# Values estimated by a neural network for materials that may not exist

We ran ML-r²SCAN+rVV10 on CoSi2Bi (P-1) and found that its predicted band gap is 0.00 eV.
We ran ML-r2SCAN meta-GGA on Al2AuSc2 (P4/mbm) and found that its predicted band gap is 0.00 eV.
We ran ML-r2SCAN meta-GGA on Au9Ag2La3 (Immm) and found that its predicted band gap is 0.00 eV.
We ran ML-r²SCAN+D4 on GaMn3ScMg4Ge5 (Pmm2) and found that its predicted band gap is 0.00 eV.
When In2Zn8Al3Y10La (P-3m1) is calculated with ML-r2SCAN meta-GGA, the predicted band gap is 0.00 eV.
We ran ML-r²SCAN+rVV10 on SnY4As2 (I-42d) and found that its predicted band gap is 0.00 eV.
When Y3CoBi (P21/m) is calculated with ML-r²SCAN+rVV10, the predicted band gap is 0.00 eV.
We ran ML-r2SCAN meta-GGA on Au34Sn5Mg9Li30 (P-62m) and found that its predicted band gap is 0.00 eV.
We ran ML-r2SCAN meta-GGA on Au3Li (P63/mmc) and found that its predicted band gap is 0.00 eV.
We ran ML-r2SCAN meta-GGA on Rh2ScGe3 (I4/mmm) and found that its predicted band gap is 0.00 eV.
We ran ML-r2SCAN meta-GGA on Cu2InPd3 (Cmcm) and found that its predicted band gap is 0.00 eV.
We ran ML-r²SCAN+U on Ti2ReO6 (Pc) and found that its predicted band gap is 0.75 eV.